amorphous Si87Al13 oxynitride with 32% N
functional: ML-r2SCAN+rVV10
remark: a learned potential made the glass
material density: 2.6 g/cc